These calculated values have been blurred a little, so none is exact

Crystal	Space group	System	Method	Remark	Result
HfZrO4	Pc	N on O's site next to a vacancy of O, an ordered alloy	approximate HSE06	a level of N_O–v_O may be missing	association energy (N_O^-1 + V_O^+2 → (N_O–V_O)^+1, positive if bound) 0.76 eV
β-SiC	-	vacancy-O pair (V_Si–O_C)	approximate HSE06	v_Si can rearrange into a lower defect	association energy (O_C^+2 + V_Si^-1 → (O_C–V_Si)^+1, positive if bound) 3.63 eV